Machine-learning estimates, not calculations

We ran ML-predicted HSE06 hybrid DFT on Ni_{i} migration in 4H-silicon carbide (charge state +1) and found that its migration barrier is 1.67 eV.
When Mg_{i} migration in corundum alumina (charge state 0) is calculated with ML-estimated r2SCAN meta-GGA, the migration barrier is 1.79 eV.
When N_{i} migration in bixbyite indium oxide (charge state -3) is calculated with ML-estimated HSE06 hybrid DFT, the migration barrier is 2.12 eV.
When interstitial vanadium diffusion in α-quartz germanium dioxide (charge state +5) is calculated with ML-estimated r2SCAN meta-GGA, the migration barrier is 1.24 eV.
We ran estimated HSE06 hybrid DFT on C_{i} migration in diamond-cubic silicon (charge state -1) and found that its migration barrier is 0.54 eV.
When Sr migration by the interstitial mechanism in LaAlO3 [R-3c] (rhombohedral, charge +2) is calculated with ML-estimated r2SCAN meta-GGA, the migration barrier is 1.63 eV.
We ran ML-estimated HSE06 hybrid DFT on Mn migration by the interstitial mechanism in HfO2 [P21/c] (monoclinic, charge +4) and found that its migration barrier is 2.66 eV.
When Lu_{i} migration in diamond-cubic germanium (charge state +3) is calculated with estimated HSE06 hybrid DFT, the migration barrier is 1.46 eV.